Machine-learning estimates, not calculations

According to ML-HSE06, the Ta–vacancy pair moving on the Si sublattice in 3C-silicon carbide (F-43m, no. 216) (triply positive) has a migration barrier of 6.04 eV.

According to estimated HSE06, Sc on Hf's site next to Si on Hf's site in HfO2 (Pca21) has a binding energy for Sc_Hf⁻ + Si_Hf⁺ -> (Sc_Hf-Si_Hf)⁰ (energy cost of separating the pair) of 0.35 eV.

According to ML-HSE06, the As_Si-Mn_i associate in Si (silicon) has a binding energy for As_Si⁺ + Mn_i⁰ + e⁻ -> (As_Si-Mn_i)⁰ (energy cost of separating the pair) of 0.36 eV.

According to ML-estimated HSE06, Ga on Al's site next to interstitial vanadium (V, which isn't a vacancy) in theta-Al2O3 (C2/m) (remark: shallow levels aren't counted) has a (-/0) CTL below the CBM of 0.49 eV.

According to ML-estimated r²SCAN, Mo diffusing interstitially in GaN (gallium nitride) (singly positive) has a migration barrier of 1.31 eV.